ML-r²SCAN gives a-SiAlYSrOx (Si:Al:Y:Sr = 81:7:6:6) (remark: a learned potential made the glass) a formation energy of -3.01 eV/atom.
ML-r²SCAN predicts that a-Si-Ta-O-N (cation ratio Si:Ta = 82:18, N/(N+O) = 0.22) (remark: a learned potential made the glass) has a formation energy of -2.41 eV/atom.
ML-r²SCAN+D3 predicts that a-In–As–Te–Se (9 at.% In, 16 at.% As, 66 at.% Te and 9 at.% Se) (remark: a learned potential made the glass) has a formation energy of -0.01 eV/atom.
ML-r²SCAN gives a-Ge-Sc-O-N (cation ratio Ge:Sc = 69:31, N/(N+O) = 0.28) (remark: a learned potential made the glass) a formation energy of -2.03 eV/atom.